the Ir₃Nb/amorphous HfSiO₄ interface was studied in ML-r2SCAN meta-GGA (remark: a learned potential made the glass), where its W_sep (unrelaxed) equals 1.44 J/m2.
Within ML-r2SCAN meta-GGA, the Cu₃Ta/amorphous ZrO₂ interface (remark: a learned potential made the glass) is found to have a W_sep (unrelaxed) of 1.55 J/m2.
the OsHf/amorphous HfO₂ interface was studied in ML-r2SCAN meta-GGA (remark: a learned potential made the glass), where its W_sep (unrelaxed) equals 3.78 J/m2.
Within ML-r2SCAN meta-GGA, the crystalline In₃NbN₄/amorphous ZrO₂ interface, with 2 interfacial O atoms per nm² (remark: a learned potential made the glass) is found to have a W_sep (unrelaxed) of 2.85 J/m2.
Within ML-r2SCAN meta-GGA, the crystalline Ti₃ScN₄/amorphous ZrO₂ interface (remark: a learned potential made the glass) is found to have a W_sep (unrelaxed) of 1.98 J/m2.
the LuTc/amorphous Al₂O₃ interface was studied in ML-r2SCAN meta-GGA (remark: a learned potential made the glass), where its W_sep (unrelaxed) equals 3.24 J/m2.
the crystalline Cr₃Pt/amorphous HfO₂ interface, with 2 interfacial O atoms per nm² was studied in ML-r2SCAN meta-GGA (remark: a learned potential made the glass), where its W_sep (unrelaxed) equals 2.88 J/m2.
the Co₃Pd/amorphous HfSiO₄ interface was studied in ML-r2SCAN meta-GGA (remark: a learned potential made the glass), where its W_sep (unrelaxed) equals 0.87 J/m2.